All values below are estimates from a machine-learned model of what the named method would give, not calculations or measurements. Some random noise has been added.

Result for a defect pair of a B interstitial defect and a Zr interstitial defect (B_i–Zr_i) in magnesium oxide (Fm-3m), surrogate HSE06 level, binding energy (> 0 is attractive) for neutral defects: about 5.0 eV.
System: Hf on Ge's site next to La on Ge's site in diamond-cubic Ge (Fd-3m); functional: surrogate HSE06; binding energy E_b (positive if bound) for neutral defects: 2.29 eV.
Modelling Ga on Ge's site next to interstitial Pt in zinc-blende SiGe (F-43m, an ordered alloy) with surrogate HSE06, one finds that the E_bind (positive means attraction) for neutral defects is 1.1 eV.
We consider an interface between TiSi2 (C54) and Ge(100) containing interstitial Mn (remark: an idealized interface), for which the surrogate r2SCAN interfacial segregation energy is about -2.83 eV.
Using surrogate HSE06, we find that the binding energy of the complex (positive if bound) for neutral pair from neutral constituents for Au_Si–Ru_i in Si is 1.6 eV.
For a system consisting of Ga(010) on WSi2(001) with H at an areal density of 10.8 nm^-2 trapped beneath the film (remark: this method has passed no lab check, and failed one on pairs that react), the surrogate r2SCAN+rVV10 work of separation (relaxed, with the impurity staying on whichever surface gives the lower energy) is 1.8 J/m².
Property: relaxed separation work; system: the Nb(110)/Si-ended La2SiO5(010) stack with a sheet density of 1.0e15 F atoms per cm² between the layers (remark: this method failed a lab check: a work of adhesion's change between two substrates); surrogate r2SCAN+rVV10 value: 0.8 J/m².
Checked the surrogate HSE06 full dissociation energy (cost of separating the cluster into a vacancy and individual dopants, all neutral) for a vacant site bordered by two C and one Ge in substitutional positions in diamond cubic Si (Fd-3m) and got 1.85 eV.
Applied to the Si_O-Si_O associate in cubic Y2O3 (Ia-3), surrogate HSE06 gives the association energy (energy cost of separating the pair) for neutral defects as about 0.17 eV.
This section concerns a layer of V(110) on a substrate of LaAlO3(11-20) with 2.5 atoms of F per square nanometre sandwiched between them (remark: not checked against measurements), whose relaxed separation energy per unit area in surrogate r2SCAN is 1.7 J/m².
Here the relaxed interfacial work of separation for Pt(111) on YOF(0001) with S impurities at 9.2e14 cm⁻² between them (remark: not checked against measurements) is given by surrogate r2SCAN as 0.09 J/m².
The value we adopt for the surrogate HSE06 trap binding energy (last interstitial only, all species neutral, positive if trapped) of an interstitial Mo atom added to the C3V cluster in diamond-cubic Ge (Fd-3m) is 5.03 eV.
The surrogate HSE06 functional places the capture energy (drop in energy on adding one neutral interstitial to the neutral cluster) for N at an interstitial site bound to the Al4V cluster in Ge at 6.3 eV.
